Crystal	Space group	Method	Predicted band gap [eV]
Ti5Mn4Ag	I4122	ML-r²SCAN	0.00
Ca8Ge7TiO24	P-1, No. 2	ML-r2SCANh	4.26